Rough figures, taken from calculations and perturbed at random.

For Pt(111) on KTaO3(110) (cubic perovskite structure), the electron barrier at the approximate r²SCAN+rVV10 with HSE06 band edges level of theory is about 0.36 eV.
For a system consisting of a film of TiAl₂ on GaN(0001) (remark: this method failed its lab check), the approximate r²SCAN with HSE06 band edges electron barrier is about 0.42 eV.
Based on approximate r²SCAN+rVV10 with HSE06 band edges, the electron barrier for orthorhombic Mo₂C(010) on orthorhombic perovskite YScO₃(110) (remark: this method failed a lab check: a barrier's change between two metals on one substrate) is estimated at 2.2 eV.
For a film of Sc₅Sn₃ on Si(001) (remark: this method failed its lab check), we find the approximate r²SCAN with HSE06 band edges electron barrier to be -0.1 eV.
